Estimates for ideal, clean interfaces

orthorhombic nickel ferrite (100) [spinel (110)]/perovskite lanthanum lutetium oxide (100) interface by ML-estimated r2SCAN+rVV10 -> work of separation 2.94 J/m²
Fm-3m ZrN(100) on Pnma SrZnO2(101) by ML-estimated r2SCAN+rVV10 (remark: this method failed a lab check: work of separation) -> work of separation 2.01 J/m²
orthorhombic bismuth indate (100)/cubic barium oxide (100) interface by ML-estimated r2SCAN+rVV10 -> work of separation 0.8 J/m²
cubic PdCu₃ (110)/cubic TiRu (110) interface by ML-estimated r2SCAN+rVV10 -> work of separation 3.87 J/m²
potassium (110) deposited on Mn5Si3-structured pentatitanium trisilicide (101̄0) by ML-estimated r2SCAN+rVV10 (remark: this method has passed no lab check, and failed one on pairs that react) -> work of separation 1.13 J/m²
B2 TbMg (111)/hexagonal zirconium (0001) interface by ML-estimated r2SCAN+rVV10 -> work of separation 2.41 J/m²
tetragonal Hf₃Si₂ (100)/δ-NbN (100) interface by ML-estimated r2SCAN+rVV10 -> work of separation 2.92 J/m²
cubic LaPd₃ (111)/trigonal strontium metaantimonate (101̄1) interface by ML-estimated r2SCAN+rVV10 (remark: this method failed a lab check: work of separation) -> work of separation 1.74 J/m²
tetragonal tungsten monoboride (001)/α-ThSiO₄ (110) interface by ML-estimated r2SCAN+rVV10 (remark: this method failed a lab check: work of separation) -> work of separation 1.11 J/m²
hexagonal YCu₅ (0001)/MAX-phase Ti₂GaN (0001) interface by ML-estimated r2SCAN+rVV10 -> work of separation 4.37 J/m²
cubic CoGa (110)/rhombohedral lithium cobalt oxide (101̄4) interface by ML-estimated r2SCAN+rVV10 (remark: this method failed a lab check: work of separation) -> work of separation 1.6 J/m²
L12 ScRh₃ (100)/tetragonal ditantalum boride (101) interface by ML-estimated r2SCAN+rVV10 -> work of separation 5.75 J/m²
C15 LuIr₂ (110)/antifluorite dirhodium phosphide (110) interface by ML-estimated r2SCAN+rVV10 -> work of separation 4.01 J/m²
P21/c Sr2B2O5(001) on P42/mnm MgF2(100) by ML-estimated r2SCAN+rVV10 -> work of separation 0.7 J/m²
triclinic HZO (001) [baddeleyite (001)]/rhombohedral barium hexafluorostannate (101̄0) interface by ML-estimated r2SCAN+rVV10 -> work of separation 1.3 J/m²
I-42d CuAlS2(101) on P63/mmc GaS(0001) by ML-estimated r2SCAN+rVV10 -> work of separation 0.19 J/m²